Estimates from a network trained on simulations for materials that may not exist (not first-principles results)

With ML-DFT-r2SCAN, we obtain for the (310) surface of Hf4WC4 (I4/m) a surface energy of 2.05 J/m².
With ML-DFT-r2SCAN, we obtain for the (100) facet of Ti12GaSn3 (Pmmm) a surface energy of 1.74 J/m².
With ML-r²SCAN+rVV10, we obtain for the (010) facet of La2RhSe (Cmcm) a surface energy of 0.58 J/m².
With ML-r²SCAN+rVV10, we obtain for the (010) facet of Y2Cr2Si2Ru3Rh (Cmcm) a surface energy of 2.15 J/m².
Calculations on the (0001) facet of Zr5BBi3 (P6_3/mcm) with ML-DFT-r2SCAN yield a surface energy of 1.21 J/m².
With ML-DFT-r2SCAN, we obtain for the (21-30) facet of CaCo3B2 (P6/mmm) a surface energy of 2.26 J/m².
Calculations on the (10-10) facet of CsSc2SnTe2 (P-3m1) with ML-DFT-r2SCAN yield a surface energy of 0.32 J/m².
With ML-r²SCAN+rVV10, we obtain for the (11-1) facet of ordered Cd2Te0.5Se2S0.5 (P2_1) a surface energy of 0.40 J/m².